A fitted model's guesses for real and hypothetical materials.

- In0.3125Ga0.6875As/In0.125Al0.875As0.6875Sb0.3125 on InP0.75Sb0.25(001): ML-HSE06+SOC (remark: this method failed a lab check) conduction-band edge of In0.125Al0.875As0.6875Sb0.3125 above that of In0.3125Ga0.6875As 0.93 eV
- CaK2O6Se2 in R-3m: ML-DFT (r2SCAN) (remark: without LO-TO splitting) maximum zone-center phonon frequency (no LO-TO splitting) 833 cm-1
- AgBi5S18Ta4 in Pmc2_1: ML-hybrid DFT (HSE06) formation energy per atom -0.66 eV atom⁻¹
- MoN20Ta35Th2 in I-4m2: ML-DFT (r2SCAN) shear modulus G 150 GPa